According to ML-r2SCAN+rVV10 with HSE06 band edges, Cmcm ScSi(010) on I41/amd HfSiO4(110) (remark: this method failed a lab check) has an n-type Schottky barrier of 1.57 eV.
According to ML-r2SCAN+rVV10 with HSE06 band edges, PtAl(111)/ZnTiO₃(0001) (remark: this method failed a lab check) has an n-type Schottky barrier of 1.00 eV.
According to ML-r2SCAN+rVV10 with HSE06 band edges, Cs(110)/4H SiC(112̄0) (remark: this method failed a lab check) has an n-type Schottky barrier of 1.07 eV.
At the ML-r2SCAN+rVV10 with HSE06 band edges level, NdHg(100)/AlGaN₂(010) [wurtzite (10-10)] (remark: this method failed a lab check; 4f levels left out) shows an n-type Schottky barrier of 1.93 eV.
At the ML-r2SCAN+rVV10 with HSE06 band edges level, Nb(110)/InGaAs₂(100) [zincblende (110)] (remark: this method failed a lab check) shows an n-type Schottky barrier of -0.12 eV.
According to ML-r2SCAN+rVV10 with HSE06 band edges, P63/mmc MnSb(10-10) on Fm-3m PbS(110) (remark: this method failed a lab check) has an n-type Schottky barrier of -0.16 eV.
At the ML-r2SCAN+rVV10 with HSE06 band edges level, HfTe₃(001)/Si(110) (remark: this method failed a lab check) shows an n-type Schottky barrier of 0.57 eV.
According to ML-r2SCAN+rVV10 with HSE06 band edges, LaSb(100)/Ag₂BaSnSe₄(001) (remark: this method failed a lab check) has an n-type Schottky barrier of 0.53 eV.
At the ML-r2SCAN+rVV10 with HSE06 band edges level, Fd-3m LaRu2(100) on P-3m1 MgAl2C2(0001) (remark: this method failed a lab check) shows an n-type Schottky barrier of 1.60 eV.
According to ML-r2SCAN+rVV10 with HSE06 band edges, ThP(100)/ThOTe(001) (remark: this method failed a lab check) has an n-type Schottky barrier of -0.36 eV.
According to ML-r2SCAN+rVV10 with HSE06 band edges, Hf(0001)/CaZnF₄(112) (remark: this method failed a lab check) has an n-type Schottky barrier of 1.25 eV.
According to ML-r2SCAN+rVV10 with HSE06 band edges, Nb₃Pt(110)/K₂PtS₂(011), coincidence cell 2 (remark: this method failed a lab check) has an n-type Schottky barrier of 0.43 eV.